Estimated by a model fitted to DFT

At the surrogate r²SCAN+rVV10 level, I4/mmm Dy2O2Te(102) on P-3m1 CaZn2P2(10-11) shows a work of separation of 0.9 J/m². At the surrogate r²SCAN+rVV10 level, YGa₂(11-20) (P6/mmm) on a PtTe₂(0001) (P-3m1) substrate shows a work of separation of 1.1 J/m². At the surrogate r²SCAN+rVV10 level, I4/m Ga2Te5(100) on C2/c LaNbO4(22-1) shows a work of separation of 0.5 J/m². At the surrogate r²SCAN+rVV10 level, Pd₇Se₄(010) (P2₁2₁2) on a CoPt(101) (P4/mmm) substrate shows a work of separation of 2.5 J/m². According to surrogate r²SCAN+rVV10, R3m BaTiO3(11-20) on Cmc21 HfGeTe4(010) has a work of separation of 0.4 J/m². At the surrogate r²SCAN+rVV10 level, Mg₂Sn(110) (Fm-3m) on a BeO(11-20) (P6₃mc) substrate shows a work of separation of 0.4 J/m². At the surrogate r²SCAN+rVV10 level, Ta₂Se₃(10-1) (P2₁/m) on a TaN(100) (Fm-3m) substrate shows a work of separation of 1.2 J/m². At the surrogate r²SCAN+rVV10 level, HfSi(110) (Pnma) on a Zn₂V₂O₇(021) (C2/m) substrate (remark: this method failed a lab check: work of separation) shows a work of separation of 1.8 J/m².